compound; functional; remark; valence band offset ΔE_v (positive if lower in In0.375Al0.5Ga0.125As0.9375P0.0625) [eV]
ZnSe0.5Te0.5/In0.375Al0.5Ga0.125As0.9375P0.0625 heterojunction, coherently strained to (001)-oriented GaAs; ML-HSE06 with spin–orbit coupling; this method failed a lab check; -0.02